| Compound | Symmetry | Functional | Product of bulk resistivity and mean free path (ρ_0λ) along the optimal axis [×10⁻¹⁶ Ω m²] |
|---|---|---|---|
| Pd15CuIn4 | P4/mmm | ML-r2SCAN meta-GGA | 11.0 |
| Ba4Zr2Al9In6Sn4 | Pm | ML-r2SCAN meta-GGA | 26.4 |
| Mn4Nb8In10CuSi2 | P2/m | ML-r2SCAN meta-GGA | 20.7 |
| LaCu9In4 | I4/mcm | ML-r2SCAN meta-GGA | 17.5 |
| Tb4Ni2In5 | P2/m | ML-r2SCAN meta-GGA | 10.9 |
| Ni5Zr3 | Cmmm | ML-r2SCAN meta-GGA | 12.5 |
| WInAl | Amm2 | ML-r2SCAN meta-GGA | 19.6 |
| Sr2InAu2 | P4/mbm | ML-r2SCAN meta-GGA | 15.8 |
| Ca15Al8Zn21Ga28Pd4 | P-4m2 | ML-r2SCAN meta-GGA | 14.1 |
| V6PtAg5 | Immm | ML-r2SCAN meta-GGA | 15.3 |
| CaLa2YP4 | I4/mmm | ML-r²SCAN+rVV10 | 20.6 |
| DyMgPd | I4/mmm | ML-r2SCAN meta-GGA | 11.9 |